Surrogate-model predictions

At the surrogate HSE06 level, Be on Hf's site next to interstitial Li in polar orthorhombic HfO2 shows a binding energy when E_F lies at the conduction band's bottom of 0.66 eV.
According to surrogate HSE06, a complex of O substituting for N and a Cl_i interstitial in h-BN (space group P63/mmc) has an energy released by the reaction O_N(+1) + Cl_i(-1) → O_N–Cl_i(0) of 2.78 eV.